Estimates, from a fitted model

Each compound, then its ML-estimated fundamental band gap [eV]
K3Sb3(AlO6)2 = 3.9
LaYV2O8 = 3.4
Dy3Al0.5SiS1.4Se5.6 = 2.0
NaZr2GaO6 = 5.1
BBiS3 = 1.8
La2Ge2S7 = 2.7
Zr0.8245Ti0.1455Se2 = 0.68
Na2CeN2 = 1.8
Ba3SnBi2S8 = 1.3
Gd2FeS0.15Cr0.85O6 (P21/c) = 1.8
Pb2.3Sn0.7O4 = 2.5
Cd2NI = 2.1
Ca0.7Cd0.3O = 4.1
CsMg4Ga5Se12 = 2.7
MgNb4I8 = 1.1
Ag0.0005Cu0.0095Bi2Se2S = 0.45
Cu1.9Tl0.1CdGeS4 = 2.0
CsCd4Al5Te12 = 2.2
Pb0.02Hg0.98N4Cl2O6 = 3.1
La12C5.88N0.12I17 = 1.7
Zn2As0.1P1.9O7 = 5.9
Cs2PdBr4 (P4/mmm) = 1.9
NaLaGa4S8 = 3.2
Sr3Pr0.25Gd1.75P4S16 = 3.2
RbZnSbSe3 = 1.8
Rb4BaP2O8 = 6.4
ZrN0.95C0.05Cl = 2.7
FeSnAs2 (I-42d) = 0.17
K2CaV4O12 (P4/nbm) = 2.9
Fe2Cl = 1.6
SbSe0.8S0.2I = 1.7
In1.83Zn0.17O3 (Ia-3) = 3.5